Surrogate-model predictions

Q: What does surrogate HSE06 give for a F–O defect pair (F<sub>C</sub>–O<sub>C</sub>) in C in No. 227?
A: The binding energy of the complex for F<sub>C</sub>[0] + O<sub>C</sub>[0] ⇌ (F<sub>C</sub>-O<sub>C</sub>)[0] (isolated defects minus complex) is 5.55 eV.

Task: estimate the surrogate HSE06 result for a Sn–Cu defect pair (Sn<sub>Ge</sub>–Cu<sub>i</sub>) in zinc-blende Si<sub>0.5</sub>Ge<sub>0.5</sub> (ordered alloy structure).
Answer: binding energy of the complex for Sn<sub>Ge</sub>[0] + Cu<sub>i</sub>[-] ⇌ (Sn<sub>Ge</sub>-Cu<sub>i</sub>)[-] (isolated defects minus complex) 0.12 eV

Task: estimate the ML-HSE06 result for a Si–Cu defect pair (Si<sub>Ga</sub>–Cu<sub>i</sub>) in wurtzite GaN in No. 186.
Answer: binding energy of the complex for Si<sub>Ga</sub>[+] + Cu<sub>i</sub>[-] ⇌ (Si<sub>Ga</sub>-Cu<sub>i</sub>)[0] (isolated defects minus complex) 0.83 eV

Q: What does ML-predicted HSE06 give for an Al–Br defect pair (Al<sub>Si</sub>–Br<sub>Si</sub>) in zinc-blende SiC?
A: The binding energy of the complex for Al<sub>Si</sub>[-] + Br<sub>Si</sub>[2+] ⇌ (Al<sub>Si</sub>-Br<sub>Si</sub>)[+] (isolated defects minus complex) is 0.97 eV.